According to ML-r²SCAN+U on a learned potential's paths, oxygen vacancy (V_O) diffusion in monazite-type terbium phosphate (ion charge: -2, path: the easiest) has a migration barrier of 0.60 eV.
According to ML-HSE06 on a learned potential's paths, interstitial fluorine (F_i) diffusion in Rb2Bi2(TeO3)3F2 [Cm] (ion charge: -1, path: the easiest) has a migration barrier of 0.40 eV.
At the ML-r²SCAN+rVV10 on a learned potential's paths level, Au migration by the vacancy mechanism in BaDyAuTe3 [Cmcm] (charge: 1, path: the easiest) shows a migration barrier of 1.30 eV.
According to ML-r²SCAN on a learned potential's paths, interstitial germanium (Ge_i) diffusion in Ca3Ga2Ge4 [C2/m] (path: the easiest) has a migration barrier of 0.40 eV.